Estimated by a model fitted to DFT

Calculations on the cubic YPt3 (100)/cubic SrZrO3 (110) interface with surrogate r2SCAN+rVV10 (remark: this method failed a lab check: work of separation) yield a work of separation of 1.5 J/m².